Q: What does ML-r2SCAN+rVV10 give for amorphous Al39Zr36B25 oxide (remark: a learned potential made the glass)?
A: The dens. is 3.9 g cm⁻³.

Task: estimate the ML-HSE06+SOC result for the interface of Ga0.4375In0.5625As with GaP0.25As0.75, strained to Ge (110) (remark: this method failed a lab check).
Answer: conduction band offset (GaAs0.75P0.25 relative to In0.5625Ga0.4375As) 0.4 eV

Q: What does ML-DFT-r2SCAN give for BaNi2Ge2 (105) in I4/mmm?
A: The E_surf is 0.8 J/m2.

Task: estimate the ML-r2SCAN+rVV10 with HSE06 band edges result for Pa-3 RuTe2(111) on F-43m GaAs(100).
Answer: valence band offset (RuTe2 relative to GaAs) -0.6 eV

Q: What does ML-r2SCAN+rVV10 with HSE06 band edges give for Pnnm OsSb2(110) on P-4m2 AlInAs2(001) [zincblende (100)]?
A: The valence band offset (OsSb2 relative to AlInAs2) is -0.2 eV.

Task: estimate the ML-DFT-r2SCAN result for Zr3MnFe15N4 in P3.
Answer: formation energy per atom -0.3 eV per atom

Task: estimate the ML-DFT-r2SCAN result for K2CN2 (dipotassium cyanamide) in C2/m.
Answer: electron band mass 0.6 m₀

Task: estimate the ML-DFT-r2SCAN result for AgPdSbO4 (110) in Imma.
Answer: E_vac − E_VBM 5.3 eV

Task: estimate the ML-DFT-r2SCAN result for Na3Ca2In5B6Os2O24 in P-1.
Answer: electron band mass 8 m₀

Q: What does ML-DFT-r2SCAN give for Bi3AlO6 (111) in P21?
A: The E_vac − E_VBM is 5.5 eV.

Task: estimate the ML-DFT-HSE06 result for In vacancy in Ca3InGaO6 in P-42m (remark: further charges may be stable).
Answer: charge-state transition level (+/0) referenced to the VBM 1.0 eV

Task: estimate the ML-r2SCAN with HSE06 band edges result for the interface between TiH2 and Si(111), with Zn segregated at the interface (remark: this method failed a lab check).
Answer: electron Schottky barrier 0.4 eV

Q: What does ML-r2SCAN+rVV10 give for CuAu(101) on SnO(001) (remark: this method failed a lab check)?
A: The interface separation energy is 1.1 J/m2.

Q: What does ML-r2SCAN+rVV10 give for Ti6O5 (20-1) in C2/m?
A: The E_surf is 1.7 J/m2.

Q: What does ML-DFT-r2SCAN give for Nb as a dilute alloying solute in Cu (copper)?
A: The impurity solution energy relative to its pure element is 1.3 eV.

Task: estimate the ML-r2SCAN+rVV10 result for Li2ZnTe2 in Ibam.
Answer: estimated E_gap 2.0 eV